Al$_2$SiS (110) surface (#122) / an ML model of the study of adsorption in HSE06+D4 (starting from r2SCAN's structures) / adsorption energy of F by HSE06+D4: -1.41 eV
amorphous germanium-tellurium-selenium (58 at.% Ge, 6 at.% Te and 36 at.% Se) / ML-r2SCAN+rVV10 (remark: a learned potential made the glass) / Young's modulus: 38.2 GPa
Na2Li3LaO4 (Pnnm) / ML-r2SCAN+U and HSE06 / static dielectric constant: 14.5
In$_{0.3125}$Al$_{0.5625}$Ga$_{0.125}$P/GaAs interface on InP(001) / ML-HSE06 + SOC (remark: this method failed a lab check) / hole barrier from the first layer into the second: -0.65 eV
La5AlTeO8 (C2/c), (10-1) surface, from the bulk band edges / ML-HSE / ionization energy: 4.08 eV
TmAlGe (Pnma) / ML-r2SCAN, quasi-harmonic to first order / mean linear thermal expansion at 300 K by r2SCAN: 12.4 10⁻⁶/K
PtAl(111) (P2$_1$3) contact on AlF$_3$(01$\bar{1}$2) (R$\bar{3}$c) / ML-r2SCAN+rVV10 with HSE06 band edges (remark: this method failed a lab check) / electron barrier: 2.87 eV
amorphous Si$_{25.8}$Ga$_{9.1}$O$_{65.2}$ / ML-HSE (remark: a learned potential made the glass) / estimated gap with tail states: 5.37 eV
Bi (#166), dilute Sb impurity / ML-r2SCAN+rVV10 / heat of solution from its element: 0.09 eV
RbNaSrLu$_4$O$_8$ (#11) / ML-r²SCAN / shear modulus: 53 GPa
amorphous Nb$_{21.8}$Al$_{7.9}$Ca$_{1.9}$O$_{68.4}$ / ML-r2SCAN+rVV10 (remark: a learned potential made the glass) / Young's modulus: 78 GPa
amorphous C0.63H0.21N0.12Si0.04 (1.987 g/cm3) / ML-r2SCAN+rVV10 (remark: a learned potential made the glass) / formation energy: 0.10 eV/atom